At the ML-DFT-r2SCAN level, the orthorhombic ZnCu5SnS4(001) surface (space group Pmma) shows a surface energy per unit area of 0.28 J/m2.